* CrPt6Ti (P4/mmm): ML-DFT-r2SCAN volume scaling exponent of the magnetic moment 0.70
* Ir2ZnAl3 (P4/mmm): ML-DFT-r2SCAN volume scaling exponent of the magnetic moment 1.71
* VNi12Cu3 (P4/mmm): ML-DFT-r2SCAN volume scaling exponent of the magnetic moment 1.49
* Zr2ZnIn2Co2Au (P4/nmm): ML-DFT-r2SCAN volume scaling exponent of the magnetic moment 1.28
* NiMn2SnS6 (P1): ML-r2SCAN+U volume scaling exponent of the magnetic moment 0.50
* SbCoCrF6 (P-31c): ML-r2SCAN+U volume scaling exponent of the magnetic moment 0.03
* Ruddlesden-Popper Sr4Ru3O10 (I4/mmm): ML-DFT-r2SCAN volume scaling exponent of the magnetic moment 0.33
* Cu4Si3 (I-4m2): ML-DFT-r2SCAN volume scaling exponent of the magnetic moment 1.47
* Sc10Cu3Au2 (Cmcm): ML-DFT-r2SCAN volume scaling exponent of the magnetic moment 0.29
* CdFeP (Pnma): ML-DFT-r2SCAN volume scaling exponent of the magnetic moment 1.23
* BaEr2FeO5 (C2/m): ML-DFT-r2SCAN (remark: 4f moments left out) volume scaling exponent of the magnetic moment 0.06
* VIn3FeTc6Sn2 (Pm): ML-DFT-r2SCAN volume scaling exponent of the magnetic moment 1.21
* RbCuPaSe3 (Cmcm): ML-r2SCAN+rVV10 volume scaling exponent of the magnetic moment 0.11
* ScLaAgFeO6 (Pc): ML-r2SCAN+U volume scaling exponent of the magnetic moment 0.22
* CuP3 (Im-3): ML-DFT-r2SCAN volume scaling exponent of the magnetic moment 2.03
* rubidium nickel chloride (RbNiCl3) (P63/mmc): ML-r2SCAN+U+rVV10 volume scaling exponent of the magnetic moment 0.04
* V7ZnH16O8 (P21): ML-r2SCAN+U+rVV10 volume scaling exponent of the magnetic moment 0.28
* Ca8CuGa2 (C2/m): ML-DFT-r2SCAN volume scaling exponent of the magnetic moment 0.83
* Cd6Fe5O15 (P1): ML-r2SCAN+U volume scaling exponent of the magnetic moment 0.14
* CaCoTeO6 (P-31c): ML-DFT-r2SCAN volume scaling exponent of the magnetic moment 0.48
* MnIrZnGe (F-43m): ML-DFT-r2SCAN volume scaling exponent of the magnetic moment 0.70
* CuTe4As12 (Im-3): ML-DFT-r2SCAN volume scaling exponent of the magnetic moment 1.67
* YCrMnSi2 (I-4m2): ML-DFT-r2SCAN volume scaling exponent of the magnetic moment 0.94
* RaMoO3 (P21/m): ML-r2SCAN+U volume scaling exponent of the magnetic moment 0.48